formula & symmetry & case & functional & remark & result \\
\hline
film of a-Zr$_{0.8}$Tb$_{0.2}$O$_{1.9}$ on SiGe & - & - & ML-r2SCAN with hybrid band edges & a learned potential made the glass; this method failed a lab check; 4f levels left out & ΔE$_c$ (barrier for electrons) 1.66 eV \\
tetragonal Tl$_2$CdSiTe$_4$ & #121 & - & ML-r2SCAN+rVV10 & - & hole eff. mass 0.52 m_e \\
iron(100)/ML bismuth oxychloride junction & - & - & ML-r2SCAN+rVV10 with HSE06 band edges & this method failed a lab check & Schottky barrier to the conduction band -0.57 eV \\
amorphous Al48Y34As11Ta7 oxide & - & - & an ML model of a learned potential & - & density 4.37 g/cm^3 \\
tetragonal CaBeSi$_2$As$_4$ & #82 & T = 300 K & ML-r2SCAN & - & isotopically pure lattice thermal conductivity 2.83 W/m·K \\
β-Al$_{0.75}$Ga$_{1.25}$O$_3$/β-In$_{0.25}$Ga$_{1.75}$O$_3$ heterojunction, (001) orientation, at the in-plane lattice constant of β-AlIn$_{0.5}$Ga$_{0.5}$O$_3$ & - & - & an ML model of a dielectric-dependent hybrid + SOC & this method failed a lab check & hole barrier from β-Al$_{0.75}$Ga$_{1.25}$O$_3$ into β-In$_{0.25}$Ga$_{1.75}$O$_3$ 0.00 eV \\
Hf2GaO & P63/mmc & O migration by the interstitial mechanism, path: the easiest & ML-r2SCAN on a learned potential's paths & - & activation barrier for hopping 1.23 eV \\
cubic CaPd$_3$O$_4$ & #223 & (110)-oriented surface & ML-r2SCAN & - & work function 4.46 eV \\
Mn2Fe3Ga3 & Pmmm & (001) surface & an ML model of the study of adsorption in HSE06+D4 (starting from r2SCAN's structures) & - & E$_{ads}$ of H$_2$O (HSE06+D4) -0.50 eV \\
monoclinic Si$_5$H$_5$BBrF$_4$N & #15 & - & ML-r2SCAN+rVV10 & - & ΔE$_f$ -1.13 eV atom⁻¹ \\
Si$_{0.64}$Al$_{0.22}$Ge$_{0.14}$O$_{1.89}$ glass & - & - & ML-r2SCAN with HSE06's shift & a learned potential made the glass; this method failed a lab check & predicted optical band gap (Tauc) 5.75 eV \\
monoclinic Mg$_3$BeNb$_2$Te$_2$O$_{12}$ & #14 & T = 300 K & ML-r2SCAN+U & - & isotopically pure lattice thermal conductivity 4.5 W/m·K \\
LaPtSi & Pnma & (101) surface & ML-r2SCAN & - & work function 2.38 eV \\
rhombohedral InPo & #160 & - & ML-r2SCAN, quasi-harmonic to first order & - & r2SCAN-calculated average linear thermal expansivity at T = 300 K 10.0 ×10⁻⁶ K⁻¹ \\
monoclinic Li$_5$N & #12 & neutral vacant nitrogen site, under nitrogen-rich conditions & ML-PBEsol & - & formation enthalpy 2.50 eV \\
AlAs0.625P0.375/In0.25Al0.75As0.5P0.5 on AlAs0.5P0.5(001) & - & - & ML-HSE06 + SOC & this method failed a lab check & electron barrier from AlAs$_{0.625}$P$_{0.375}$ into In$_{0.25}$Al$_{0.75}$As$_{0.5}$P$_{0.5}$ 0.08 eV \\